ML estimates for known or invented materials (not first-principles results)

When a neutral missing Ga atom (v(Ga)) in intermetallic Gd3Pd2Ga3 (P-62m) (Ga-rich chemical potentials) is calculated with ML-r2SCAN meta-GGA, the defect formation energy is 1.60 eV. When SnNi14Ga3InZn2 (Pm) is calculated with ML-r2SCAN meta-GGA, the formation enthalpy is -0.17 eV per atom. When Sc2S3 (001)/ZnAl2Te4 (100) is calculated with ML-r²SCAN+rVV10 (remark: this method failed a lab check), the ideal work of separation is 0.22 J m⁻². When F vacancy in NaMgInF6 (P42nm) (in the growth that favours it most) is calculated with ML-r²SCAN with HSE06 band edges (remark: further charges may be stable), the formation energy with the Fermi level at midgap is 0.04 eV. We ran ML-HSE06+SOC on a ZnTe0.75Se0.25/Hg0.0625Zn0.875Cd0.0625Se0.4375Te0.5625 heterostructure, (001) orientation, at the in-plane lattice constant of InP (remark: this method failed a lab check) and found that its valence-band offset (ZnSe0.25Te0.75 minus Hg0.0625Zn0.875Cd0.0625Se0.4375Te0.5625) is 0.13 eV. We ran ML-r²SCAN+rVV10 with HSE06 band edges on P6/mmm LaCu2(0001) on R-3c GaF3(01-12) (remark: this method failed a lab check) and found that its Schottky barrier Φn is 0.76 eV. We ran an ML model of the study of adsorption in HSE06 (starting from r²SCAN's structures) on the (010) surface of MoTe3O12 (P-1) and found that its hybrid-DFT (HSE06) adsorption energy for *H is -2.05 eV. When a β-AlGa0.75In0.25O3/β-AlGaO3 heterostructure, (001) orientation, at the in-plane lattice constant of β-Al1.25Ga0.75O3 is calculated with an ML model of a dielectric-dependent hybrid+SOC (remark: this method failed a lab check), the valence-band offset (β-AlIn0.25Ga0.75O3 minus β-AlGaO3) is 0.05 eV. We ran ML-r²SCAN+rVV10 on the Ge5Se6 (010) surface (C2/m) and found that its electron work function is 5.00 eV. When the Nb3Ge/ZnSe (110) interface is calculated with ML-r²SCAN with HSE06 band edges (remark: this method failed a lab check), the Schottky barrier Φn is 0.86 eV. We ran ML-r2SCAN meta-GGA on Ca3Pt2Si2 (I4/m) and found that its estimated electronic band gap is 0.00 eV. When the Sr2As2O7 (001) surface (C2/m) is calculated with ML-r2SCAN meta-GGA, the specific surface energy is 0.65 J m⁻².